Machine-learning estimates, not calculations

C at a site normally held by Ga paired with substitutional Nb on the Ga site at nearest-neighbour distance in zinc-blende GaP was studied in ML-estimated HSE06, where its neutral binding energy equals 0.53 eV. Within estimated HSE06, a nearest-neighbor pair of substitutional Re on the Si sublattice and a P_N substitution in beta-Si3N4 [P63/m] is found to have a binding energy (positive if they attract) (between neutral defects) of 0.78 eV. Within surrogate hybrid DFT (HSE06), the complex formed by vanadium in an interstitial position and a substitutional Te dopant in Si is found to have a binding energy (positive if they attract) (between neutral defects) of 0.98 eV. Within ML-estimated HSE06, Cl substituting for N as a nearest neighbour of Ba on the Ga sublattice in hexagonal GaN is found to have a binding energy in the neutral charge state of 3.27 eV.